{"compound": "YMg₅Si", "space_group": "P4/nmm", "method": "ML-r²SCAN", "best-axis ρλ [×10⁻¹⁶ Ω m²]": 17}
{"compound": "Zr₄Tc₉SbTeP₅", "space_group": "P1̄", "method": "ML-r²SCAN", "best-axis ρλ [×10⁻¹⁶ Ω m²]": 22}
{"compound": "Sc₆NiGa₅", "space_group": "Cmmm", "method": "ML-r²SCAN", "best-axis ρλ [×10⁻¹⁶ Ω m²]": 22}
{"compound": "Ca₂InRh₂", "space_group": "Pmma", "method": "ML-r²SCAN", "best-axis ρλ [×10⁻¹⁶ Ω m²]": 17}
{"compound": "YScAl₂As₄", "space_group": "Amm2", "method": "ML-r²SCAN", "best-axis ρλ [×10⁻¹⁶ Ω m²]": 81}
{"compound": "Co₄AuAl₅", "space_group": "P4/mmm", "method": "ML-r²SCAN", "best-axis ρλ [×10⁻¹⁶ Ω m²]": 14}
{"compound": "Sc2Tc3Si4", "space_group": "P21/c", "method": "ML-r²SCAN", "best-axis ρλ [×10⁻¹⁶ Ω m²]": 26}
{"compound": "Zn₇Cu₄Ni₂₀Pt", "space_group": "I4̄2m", "method": "ML-r²SCAN", "best-axis ρλ [×10⁻¹⁶ Ω m²]": 11}
{"compound": "Sr₂VBSe₅", "space_group": "Cmc2₁", "method": "ML-r2SCAN+rVV10", "best-axis ρλ [×10⁻¹⁶ Ω m²]": 95}
{"compound": "HfZr₂Ru₃", "space_group": "P4/mmm", "method": "ML-r²SCAN", "best-axis ρλ [×10⁻¹⁶ Ω m²]": 19}
{"compound": "Y2Ni3IrSi4", "space_group": "P-4m2", "method": "ML-r²SCAN", "best-axis ρλ [×10⁻¹⁶ Ω m²]": 12}
{"compound": "Mg₇MnIn₂Ag₃", "space_group": "P4/mmm", "method": "ML-r²SCAN", "best-axis ρλ [×10⁻¹⁶ Ω m²]": 12}